These calculated values have been blurred a little, so none is exact

Formula, Symmetry, System, Method, Remark, Result
monoclinic ZrHfO4, "Pc, #7", "pair made of an Al-for-Zr substitution and a Sc-for-Hf substitution, alloy with ordered site occupancy", approximate DFT-HSE06, the host may rearrange around Al_Zr–Sc_Hf(0); Al_Zr–Sc_Hf can rearrange into a lower defect, trap level Et − Ev (0/2−) 0.93 eV
monoclinic HfO2, P21/c, Ti on Hf's site next to interstitial N, approximate DFT-HSE06, Ti_Hf–N_i can rearrange into a lower defect; N_i can rearrange into a lower defect, "binding energy of the complex (neutral pair from neutral constituents, positive = bound) 0.38 eV"
bixbyite In2O3, Ia-3, Al on In's site next to Zn on In's site, approximate DFT-HSE06, -, "binding energy of the complex (Al_In (q = 0) + Zn_In (q = -1) → (Al_In-Zn_In) (q = -1), positive = bound) -0.01 eV"
zinc-blende GaAs, F-43m, Ga on As's site next to Te on As's site, approximate DFT-HSE06, -, trap level Et − Ev (1+/0) -0.55 eV
orthorhombic YF3, "Pnma, #62", "H hopping between interstitial positions, 1+ charge state", approximate DFT-r2SCAN, -, migration energy in the (0 1 0) plane 0.4 eV
hexagonal GaN, -, pair made of an In-for-Ga substitution and a Si-for-Ga substitution, approximate DFT-HSE06, -, "binding energy of the complex (neutral pair from neutral constituents, positive = bound) 0.19 eV"
diamond-cubic C, "Fd-3m, #227", "Sn hopping between interstitial positions, neutral charge state, unpaired electrons: 2", approximate DFT-HSE06, "If the spin changes on the way, to 0 unpaired electrons, the barrier in r2SCAN could be as low as 5.76 eV; If the spin changes on the way, to 0 unpaired electrons, the barrier in HSE06 could be as low as 5.79 eV; In r2SCAN, in the smaller cell, this record's own spin lies at only 5.92 eV at the highest saddle of the path with 0 unpaired electrons", migration barrier for 3D diffusion 7.18 eV
wurtzite AlN, "P6_3mc, #186", pair made of a Sc-for-Al substitution and the Al vacancy, approximate DFT-HSE06, Sc_Al–v_Al can rearrange into a lower defect; v_Al can rearrange into a lower defect, "binding energy of the complex (Sc_Al (q = 0) + V_Al (q = -3) → (Sc_Al-V_Al) (q = -3), positive = bound) 0.38 eV"